Compound, Functional, Remark, n-type Schottky barrier [eV]
ScPt₃ on an InGaAs₂(001) substrate, ML-r²SCAN with HSE06 band edges, this method failed a lab check, -0.1
ReB2 on Ge(110), ML-r²SCAN with HSE06 band edges, this method failed a lab check, 0.4
VPd₃ on a Ge(111) substrate, ML-r²SCAN with HSE06 band edges, this method failed a lab check, 0.7
Ru₂B₃ on a 6H-SiC(0001̄) substrate, ML-r²SCAN with HSE06 band edges, this method failed a lab check, 0.8
Ca₅Si₃ on an AlN(0001̄) substrate, ML-r²SCAN with HSE06 band edges, this method failed a lab check, 2.9
Mo₃Si on an AlN(0001) substrate, ML-r²SCAN with HSE06 band edges, this method failed a lab check, 2.4
PdSn on a 4H-SiC(0001̄) substrate, ML-r²SCAN with HSE06 band edges, this method failed a lab check, 1.4
V₃Sb on an InP(001) substrate, ML-r²SCAN with HSE06 band edges, this method failed a lab check, 0.4